# Neural-network predictions

Calculations on K$_3$TaBr$_2$O$_8$ (space group No. 2) with ML-r2SCAN and r2SCAN+rVV10 yield a high-frequency dielectric constant of 2.87.

With ML-r2SCAN with HSE06 band edges, we obtain for P on Si's site in Ca3SiO (space group Pnma) (in the growth that favours it most) (remark: further charges may be stable) a formation energy for E$_F$ in the middle of the band gap of 0.36 eV.

With ML-DFT-r2SCAN, we obtain for the ScGa$_{11}$B(001) surface (space group No. 44) a surface energy per unit area of 0.59 J/m2.

Calculations on Pd$_5$Te$_8$Bi$_2$ (space group No. 8) with ML-r2SCAN+rVV10 yield a shear modulus μ of 17.8 GPa.

With ML-r2SCAN+rVV10 with HSE06 band edges, we obtain for a tetragonal SnO(001)/cubic Mg$_3$NF$_3$(100) stack a valence band step from Mg$_3$NF$_3$ to SnO of 1.79 eV.

With ML-DFT-r2SCAN, we obtain for PbSnTe$_2$ (space group No. 166) (remark: without LO-TO splitting) a top zone-centre optical mode of 116 cm-1.

With ML-DFT-r2SCAN, we obtain for CaIrIn$_3$ (space group No. 62) a predicted electronic band gap of 0.00 eV.

With ML-r2SCAN+rVV10 with HSE06 band edges, we obtain for SnS$_2$ monolayer/TiN(100) (remark: this method failed a lab check) a φ$_{Bn}$ of 0.13 eV.

With ML-r2SCAN+rVV10, we obtain for the LaAlCr$_2$Bi$_2$Au(311) surface (space group No. 51) a surface energy per unit area of 1.01 J/m2.

With ML-DFT-r2SCAN, we obtain for the $\mathrm{V_{S}}$[0] defect in NiTeS (space group No. 31) (S-rich) an E$_f$ of 1.34 eV.

Calculations on the AcCo$_2$Ge$_2$(011) surface (space group No. 14) with ML-DFT-r2SCAN yield a work function of 2.93 eV.

Calculations on $\mathrm{V_{Na}}$ migration in NaGaO$_2$ (space group No. 166) (ion charge: 1, path: the easiest) with ML-HSE06 on a learned potential's paths yield an activation energy for migration of 0.50 eV.

Calculations on SiTeO (space group No. 11) with ML-r2SCAN+rVV10 yield a shear modulus μ of 15.9 GPa.

With ML-DFT-r2SCAN, we obtain for the $\mathrm{V_{Ba}}$[0] defect in BaIrGa$_2$ (space group No. 63) (Ba-rich) an E$_f$ of 2.87 eV.

Calculations on the a-Ga$_{0.6}$Ge$_{0.4}$O$_{1.7}$–GaN interface with ML-r2SCAN with hybrid band edges (remark: a learned potential made the glass; this method failed a lab check) yield a conduction band step from GaN to Ga$_{0.6}$Ge$_{0.4}$O$_{1.7}$ of 0.67 eV.

With ML-r2SCAN+rVV10, we obtain for orthorhombic W$_2$C(101) on cubic YNiBi(110) (remark: this method failed a lab check) a work of separation W$_{sep}$ of 2.99 J/m2.